Output of a DFT surrogate:

Calculations on triclinic C11H8Br2CuN2O [P-1, triclinic] with ML-r2SCAN+rVV10 yield a CBM effective mass of 15 m₀. With ML-DFT (r2SCAN), we obtain for triclinic Ca4Te4O14 [P-1, triclinic] a CBM effective mass of 1.5 m₀. With ML-r2SCAN+U+rVV10, we obtain for orthorhombic PbOF [Pmmn, orthorhombic] a CBM effective mass of 0.8 m₀. With ML-r2SCAN+rVV10, we obtain for monoclinic Mg2PuY2K3Se8 [C2/m, monoclinic] a CBM effective mass of 17 m₀. With ML-DFT (r2SCAN), we obtain for Ba4CdPoS4O19 [P21] a CBM effective mass of 6 m₀. With ML-DFT (r2SCAN), we obtain for monoclinic K5IO6 [C2/m, monoclinic] a CBM effective mass of 0.6 m₀. Calculations on tetragonal ordered Sr0.75Ca0.25F2 [I4/mmm, tetragonal] with ML-DFT (r2SCAN) yield a CBM effective mass of 0.6 m₀. Calculations on orthorhombic rubidium manganese iron fluoride (Rb3Mn2FeF13) [Fmmm, orthorhombic] with ML-r2SCAN+U+rVV10 yield a CBM effective mass of 5 m₀.